Predictions of a model fitted to DFT for possibly hypothetical materials (not first-principles results).

Calculations on La₂IrTe (space group R3̄m, No. 166) with ML-r2SCAN+rVV10 yield a shear modulus of 29 GPa. Calculations on TiMnC (space group P-62m) with ML-r2SCAN yield a shear modulus of 186 GPa. With ML-r2SCAN, we obtain for LaSeS (space group P4/mmm, No. 123) a resistivity at 300 K of 24 μΩ cm. With ML-r2SCAN, we obtain for Zn₁₆HgGeS₃O₂₈ (space group R3m, No. 160) (remark: without LO-TO splitting) a top optical phonon of 982 cm⁻¹. With ML-r2SCAN+rVV10, we obtain for a (130)-oriented V₃P surface (space group P4₂/n, No. 86) a surface energy of 2.8 J/m². Calculations on V₅S₄ (space group I4/m, No. 87) with ML-r2SCAN yield a plasma frequency of 1.8 eV. With ML-r2SCAN+rVV10 with HSE06 band edges, we obtain for NdHg(110) on a ZnSe(110) substrate (remark: this method failed a lab check; 4f levels left out) an electron barrier of 0.5 eV. With ML-r2SCAN, we obtain for AcTaO₄ (space group Pbca, No. 61) an energy of formation of -3.5 eV per atom. With ML-r2SCAN+rVV10, we obtain for Fr₂Ba₂Na₃Co₃H₁₈ (space group P1̄, No. 2) a predicted band gap of 2.0 eV. Calculations on Sn(OH)Cl (space group R3m, No. 160) with ML-r2SCAN+rVV10 yield a shear modulus of 10 GPa. Calculations on the InₓAl₁₋ₓAs (x = 0.875)–In₀.₂₅Al₀.₇₅As₀.₅₆₂₅Sb₀.₄₃₇₅ heterointerface on In₀.₇₅Al₀.₂₅As(001) with ML-HSE06 with spin–orbit coupling (remark: this method failed a lab check) yield a hole barrier from the first layer into the second of -0.1 eV. Calculations on a-Sc₂O₃-Y₂O₃-SiO₂-TiO₂ (molar ratio 29.4:29.4:30.2:11.1) with ML-HSE06 (remark: a learned potential made the glass) yield a predicted gap with tail states of 4.9 eV. Calculations on La12Al5ZnIn4Pt2 (space group P-62m) with ML-r2SCAN yield a bulk modulus of 53 GPa. With ML-r2SCAN+rVV10, we obtain for a film of PdS₂(001) on hexagonal BN(0001) (remark: this method failed a lab check) a work of separation of 0.3 J/m². With ML-HSE06+D3, we obtain for Tl₂CaSnF₆ (space group Fm3̄m, No. 225) a predicted band gap of 3.9 eV. With ML-PBEsol with spin–orbit coupling, we obtain for In₂Bi (space group Fd3̄m, No. 227) a resistivity at 300 K of 34 μΩ cm. Calculations on CsSb₂S₄ (space group P2/m, No. 10) with ML-r2SCAN yield a predicted band gap of 0.9 eV. Calculations on a (001)-oriented Be₈Al₄ZnCr₃Cu₂ surface (space group P1̄, No. 2) with ML-r2SCAN yield a surface energy of 1.7 J/m². Calculations on the TiAl(101)–rutile-structured SnO₂(101) interface with ML-r2SCAN+rVV10 with HSE06 band edges yield an electron barrier of -0.4 eV. With an ML model of a dielectric-dependent hybrid with spin–orbit coupling, we obtain for the SrHfO₃–BaZrₓSn₁₋ₓO₃ (x = 0.75) heterointerface on NdScO₃(001) (remark: this method failed a lab check) an electron barrier from the first layer into the second of -0.6 eV. Calculations on 1L GeS contacted by Bi(011̄2) with ML-r2SCAN+rVV10 yield a unrelaxed work of separation of 0.4 J/m². Calculations on amorphous La91Hf9 oxide with ML-r2SCAN with HSE06's shift (remark: a learned potential made the glass; this method failed a lab check) yield a predicted Tauc gap of 4.9 eV. Calculations on K3RbTl2Cr2Br12 (space group C2/m) with ML-r2SCAN+rVV10 yield a mean electron mass of 4 electron masses. Calculations on the CaₓPb₁₋ₓSnO₃ (x = 0.5)–KₓAg₁₋ₓTaO₃ (x = 0.5) heterointerface on AgSbO₃(001) with an ML model of a dielectric-dependent hybrid with spin–orbit coupling (remark: this method failed a lab check) yield an electron barrier from the first layer into the second of -0.6 eV.